Approximate values: calculated results with some random noise added.

This section concerns the C_Si defect at film site 1 of Si/a-Ti0.50Si0.50 interface sample 11 (coordination environment: 6 Ti, 2 Si), whose segregation energy ΔE_seg vs. bulk in approximate r2SCAN (Ansatz, unrelaxed) is -0.58 eV.
According to approximate r2SCAN+rVV10 with HSE06 band edges, the VBO (bottom layer − the top layer) for the 2D heterostructure HfNBr/GaS (remark: this method failed a lab check: barrier for holes) equals -0.28 eV.
The transition level ε(3+/2+) measured down from the CBM that approximate hybrid DFT (HSE06) assigns to the vacancy–nitrogen complex (V(O)–N(O)) in theta-Al2O3 (remark: a lower state of N_O–v_O(+2) may be missing) is 6.21 eV.
Question: For the magnesium–carbon complex (Mg(Si)–C(Si)) in β-Si3N4 (P6_3/m, #176), what is the metastable transition level ε(2−/3−) measured from the VBM in approximate DFT (r2SCAN)? Answer: 4.30 eV.
For a GeAsSe(001)/SrSb2O6(10-12) heterostructure, the CBO (film − the substrate) at the approximate r2SCAN+rVV10 with HSE06 band edges level of theory is -0.97 eV.
Note that the approximate r2SCAN with HSE06 band edges n-type SBH for Si(111) covered by Co2Si, with Sb segregation (remark: this method failed its lab check) is about -0.09 eV.
Here the transition level ε(0/−) measured down from the CBM for Al on Hf's site next to Ca on Hf's site in monoclinic HfO2 (P21/c) (remark: the host may rearrange around Al_Hf–Ca_Hf(0); the host may rearrange around Al_Hf–Ca_Hf(-1)) is given by approximate hybrid DFT (HSE06) as 4.9 eV.
At the approximate DFT (r2SCAN) level, the segregation energy normalised per defect for a Σ = 9 (114) CSL boundary in tungsten whose interstitial voids 1 and 3 are occupied by Si and C respectively is -1.7 eV.
For the vacancy–nitrogen complex (V(O)–N(O)) in rhombohedral perovskite LaAlO3, the transition level ε(+/0) measured down from the CBM expected from approximate hybrid DFT (HSE06) is 1.7 eV.
For the binding energy E_b for neutral pair from neutral constituents (positive = bound) of the gallium–chlorine complex (Ga(Al)–Cl(O)) in alpha-Al2O3, approximate hybrid DFT (HSE06) yields 1.82 eV.
Result for the silicon–silicon complex (Si(B)–Si(B)) in cubic BAs (F-43m, #216), approximate hybrid DFT (HSE06) level, transition level ε(+/0) measured down from the CBM: 0.11 eV.
For As on Si's site next to interstitial F in α-quartz SiO2 (P3221), the approximate hybrid DFT (HSE06) metastable transition level ε(0/−) measured from the VBM is about 5.4 eV.
Entry for the junction between In0.375Al0.25Ga0.375Sb and Al0.25Ga0.75As0.125Sb0.875 (substrate: InAs0.875Sb0.125(001)): approximate HSE06 + SOC VBO (first layer − the second layer) = about 0.1 eV.
